Machine-learning estimates, not calculations

tetragonal titanium aluminide (110) on top of cubic iron(110) / surrogate r²SCAN+rVV10 / work per unit area to separate the interface into two free surfaces: 4.3 J/m2
cubic lutetium monosulfide (100) on top of tetragonal copper gallium sulfide (110) / surrogate r²SCAN+rVV10 (remark: this method failed a lab check: work of separation) / work per unit area to separate the interface into two free surfaces: 1.3 J/m2
tetragonal copper tungsten sulfide (001) on top of cubic rubidium auride oxide (100) / surrogate r²SCAN+rVV10 / work per unit area to separate the interface into two free surfaces: 0.4 J/m2
zircon-type zirconium silicate (100) on top of cubic zinc diselenide (100) / surrogate r²SCAN+rVV10 / work per unit area to separate the interface into two free surfaces: 0.5 J/m2
cubic MgAu(110) on top of monoclinic zirconium triselenide (001) / surrogate r²SCAN+rVV10 (remark: this method failed a lab check: work of separation) / work per unit area to separate the interface into two free surfaces: 1 J/m2
indium(101)/barium sulfate (100) / surrogate r²SCAN+rVV10 (remark: this method failed a lab check: a work of adhesion's change between two substrates) / reversible work per unit area to separate the interface into two free surfaces: 0.4 J/m2
cubic ZrRu(110) on top of orthorhombic tungsten ditelluride (001) / surrogate r²SCAN+rVV10 / work per unit area to separate the interface into two free surfaces: 1.7 J/m2
monoclinic barium bismuthate (001) on top of rhombohedral boron subarsenide (01-12) / surrogate r²SCAN+rVV10 / work per unit area to separate the interface into two free surfaces: 2.1 J/m2
trigonal SrMg2Sb2(0001) on top of cubic lead fluoride (110) / surrogate r²SCAN+rVV10 / work per unit area to separate the interface into two free surfaces: 1 J/m2
tetragonal ditungsten boride (101) on top of B1 cadmium oxide (100) / surrogate r²SCAN+rVV10 (remark: this method failed a lab check: work of separation) / work per unit area to separate the interface into two free surfaces: 2.4 J/m2
trigonal magnesium bromide (0001) on top of rhombohedral chromium germanium telluride (0001) / surrogate r²SCAN+rVV10 / work per unit area to separate the interface into two free surfaces: 0.2 J/m2
monoclinic tantalum trisulfide (10-2) on top of cubic FeNi3(110) / surrogate r²SCAN+rVV10 / work per unit area to separate the interface into two free surfaces: 2.3 J/m2
P4/mmm FeNi(100) on Fm-3m CoSi2(110) / surrogate r²SCAN+rVV10 / work per unit area to separate the interface into two free surfaces: 3.8 J/m2
iridium(111)/Nb-terminated niobium diboride (0001) / surrogate r²SCAN+rVV10 (remark: this method has passed no lab check, and failed one on pairs that react) / reversible work per unit area to separate the interface into two free surfaces: 6.3 J/m2
Pnma YAlO3(001) on Pnma Sn2S3(101) / surrogate r²SCAN+rVV10 / work per unit area to separate the interface into two free surfaces: 0.5 J/m2
cubic germanium(110) on top of trigonal CaMg2Bi2(0001) / surrogate r²SCAN+rVV10 / work per unit area to separate the interface into two free surfaces: 0.9 J/m2